Properties predicted by machine learning

MgWNi2 (space group P4/mmm, tetragonal) was studied in ML-DFT (r2SCAN), where its interband contribution to ε2 at 3 eV equals 14.7. Within ML-DFT (r2SCAN), Sr2NiGe5 (space group Pbam, orthorhombic) is found to have an interband contribution to ε2 at 3 eV of 12.8. Sr2NbIr4Ge3 (space group P-4m2, tetragonal) was studied in ML-DFT (r2SCAN), where its interband contribution to ε2 at 3 eV equals 14.9. Ca3Ir2Ag9 (space group R-3, rhombohedral) was studied in ML-DFT (r2SCAN), where its interband contribution to ε2 at 3 eV equals 7.9. Within ML-DFT (r2SCAN), In8Ga3Al4 (space group P-4m2, tetragonal) is found to have an interband contribution to ε2 at 3 eV of 5.95. Ca2Cu3SiNi3P (space group R-3m, rhombohedral) was studied in ML-DFT (r2SCAN), where its interband contribution to ε2 at 3 eV equals 8.1. Ca3Mo2O (space group Cmcm, orthorhombic) was studied in ML-r2SCAN+rVV10, where its interband contribution to ε2 at 3 eV equals 8.9. Within ML-DFT (r2SCAN), CaIrCuGe2 (space group I-4m2, tetragonal) is found to have an interband contribution to ε2 at 3 eV of 10.0. Within ML-DFT (r2SCAN), Zn3Sn4 (space group R-3m, rhombohedral) is found to have an interband contribution to ε2 at 3 eV of 7.57. Within ML-DFT (r2SCAN), ScGaGe (space group Cmcm, orthorhombic) is found to have an interband contribution to ε2 at 3 eV of 17.9. Co6Ni3Ir (space group P21/m) was studied in ML-DFT (r2SCAN), where its interband contribution to ε2 at 3 eV equals 16.5. Within ML-DFT (r2SCAN), Os2AuGa3 (space group P4/mmm) is found to have an interband contribution to ε2 at 3 eV of 13.1. Within ML-DFT (r2SCAN), SiIr7 (space group Fm-3m, cubic) is found to have an interband contribution to ε2 at 3 eV of 20.8. Within ML-DFT (r2SCAN), BaZn2 (space group C2/m) is found to have an interband contribution to ε2 at 3 eV of 9.9. IrAgIn2 (space group P4/mmm, tetragonal) was studied in ML-DFT (r2SCAN), where its interband contribution to ε2 at 3 eV equals 11.6. Within ML-DFT (r2SCAN), Ba3Sn8Bi (space group P3m1, trigonal) is found to have an interband contribution to ε2 at 3 eV of 12.5. Within ML-DFT (r2SCAN), Mg4AlRhAu2 (space group P-6, hexagonal) is found to have an interband contribution to ε2 at 3 eV of 10.5. Within ML-DFT (r2SCAN), Hf4CoCu (space group P4/mmm, tetragonal) is found to have an interband contribution to ε2 at 3 eV of 16.0. Within ML-DFT (r2SCAN), Ca3Ga5 (space group Cmcm, orthorhombic) is found to have an interband contribution to ε2 at 3 eV of 16.6. Within ML-DFT (r2SCAN), Sr3Ca6Cu19TePd4 (space group P6/mmm, hexagonal) is found to have an interband contribution to ε2 at 3 eV of 8.4. Nb5Ru4B (space group Pm) was studied in ML-DFT (r2SCAN), where its interband contribution to ε2 at 3 eV equals 28.3. Mg2HfSi9 (space group R-3m, rhombohedral) was studied in ML-DFT (r2SCAN), where its interband contribution to ε2 at 3 eV equals 20.9. Within ML-DFT (r2SCAN), Ta3Te4 (space group P6_3/m, hexagonal) is found to have an interband contribution to ε2 at 3 eV of 10.9. Within ML-DFT (r2SCAN), AsS (space group P6_3/mmc, hexagonal) is found to have an interband contribution to ε2 at 3 eV of 9.5. Within ML-DFT (r2SCAN), Ti6MnBi2 (space group P-62m) is found to have an interband contribution to ε2 at 3 eV of 16.9. Ba7Y3Zn7Co7Cu9Ir7 (space group Pm, monoclinic) was studied in ML-DFT (r2SCAN), where its interband contribution to ε2 at 3 eV equals 12.0. Sc4SbN2S (space group P-6m2, hexagonal) was studied in ML-DFT (r2SCAN), where its interband contribution to ε2 at 3 eV equals 6.23. Within ML-DFT (r2SCAN), CaSc2Se3 (space group P-3m1, trigonal) is found to have an interband contribution to ε2 at 3 eV of 1.12. Within ML-DFT (r2SCAN), SrLaIr4Ge4 (space group P4/mmm, tetragonal) is found to have an interband contribution to ε2 at 3 eV of 12.0. Within ML-DFT (r2SCAN), Sc5MgAg6 (space group Immm, orthorhombic) is found to have an interband contribution to ε2 at 3 eV of 7.74. Ni15Al4Sn (space group P4/mmm, tetragonal) was studied in ML-DFT (r2SCAN), where its interband contribution to ε2 at 3 eV equals 9.7. BaPd6Ag6 (space group Immm, orthorhombic) was studied in ML-DFT (r2SCAN), where its interband contribution to ε2 at 3 eV equals 10.4.